Surrogate-model predictions for real and hypothetical materials (not simulated directly)

With ML-r2SCAN+rVV10, we obtain for Co₂Al₉(001) on top of β-Co(100) a work function difference (Co₂Al₉ minus Co) of -0.16 eV.
With ML-r2SCAN+rVV10, we obtain for Fm-3m Ir(110) on Fm-3m DyH2(111) a work function difference (Ir minus DyH₂) of 2.14 eV.
With ML-r2SCAN+rVV10, we obtain for Cu₃Sn(001) on top of Gd₂BiO₂(001) a work function difference (Cu₃Sn minus Gd₂BiO₂) of 0.45 eV.
With ML-r2SCAN+rVV10, we obtain for Pm-3m LaMg(100) on I-4 Zr3Te(100) a work function difference (LaMg minus Zr₃Te) of -0.73 eV.
With ML-r2SCAN+rVV10, we obtain for NbC(100) on top of V₂B₃(111) a work function difference (NbC minus V₂B₃) of -1.06 eV.
With ML-r2SCAN+rVV10, we obtain for In(101) on top of fcc Cr(110), fit 4 a work function difference (In minus Cr) of -0.85 eV.
With ML-r2SCAN+rVV10, we obtain for Pt(111) on top of RuO₂(100) a work function difference (Pt minus RuO₂) of 0.00 eV.
With ML-r2SCAN+rVV10, we obtain for WN(101̄0) on top of ScRh₃(100), fit 3 a work function difference (WN minus ScRh₃) of 0.34 eV.
Calculations on Mo₃Si(110) on top of ZrPtGe(001) with ML-r2SCAN+rVV10 yield a work function difference (Mo₃Si minus ZrPtGe) of -0.67 eV.
With ML-r2SCAN+rVV10, we obtain for I4/mmm TiAl3(001) on I41md TaP(001), fit 2 a work function difference (TiAl₃ minus TaP) of -0.20 eV.
With ML-r2SCAN+rVV10, we obtain for Ti₆Ge₅(010) on top of YGa₂(0001) a work function difference (Ti₆Ge₅ minus YGa₂) of 0.18 eV.
With ML-r2SCAN+rVV10, we obtain for Fm-3m TiN(100) on P63/mmc Mg(0001) a work function difference (TiN minus Mg) of -1.04 eV.